# Surrogate-model predictions

We ran ML-r²SCAN on orthorhombic perovskite neodymium indate and found that its electronic dielectric constant is 4.44.
We ran ML-HSE06 on Li$_4$B$_9$S$_9$ [P$\bar{1}$, #2] and found that its electronic dielectric constant is 3.96.